Predictions of a model fitted to DFT for known or invented materials:

With ML-r2SCAN with hybrid band edges, we obtain for an amorphous Ga0.6Si0.4O1.7 gate dielectric on In2AsP (remark: a learned potential made the glass; this method failed a lab check) an electron barrier of 2.16 eV.

With ML-r2SCAN with hybrid band edges, we obtain for an amorphous Hf0.9Al0.1O1.95 gate dielectric on AlGaAs2 (remark: a learned potential made the glass; this method failed a lab check) an electron barrier of 1.39 eV.

With ML-r2SCAN with hybrid band edges, we obtain for an amorphous Si0.3Ti0.7O2 gate dielectric on Ga2AsP (remark: a learned potential made the glass; this method failed a lab check) an electron barrier of 0.68 eV.

With ML-r2SCAN with hybrid band edges, we obtain for amorphous Ga0.8Si0.2O1.6 on monolayer WSe2 (remark: a learned potential made the glass; this method failed a lab check) an electron barrier of -0.32 eV.

Calculations on amorphous La0.5Si0.5O1.5N0.17 on monolayer MoS2 with ML-r2SCAN with hybrid band edges (remark: a learned potential made the glass; this method failed a lab check) yield an electron barrier of 3.27 eV.

Calculations on an amorphous Zr0.8Mg0.2O1.8 gate dielectric on InGaAs2 with ML-r2SCAN with hybrid band edges (remark: a learned potential made the glass; this method failed a lab check) yield an electron barrier of 2.50 eV.

With ML-r2SCAN with hybrid band edges, we obtain for an amorphous Sc0.8Tm0.2O1.09N0.27 gate dielectric on ML WSe2 (remark: a learned potential made the glass; this method failed a lab check; 4f levels left out) an electron barrier of 2.11 eV.

With ML-r2SCAN with hybrid band edges, we obtain for an amorphous P2Ca2O5 gate dielectric on GaN (remark: a learned potential made the glass; this method failed a lab check) an electron barrier of 3.25 eV.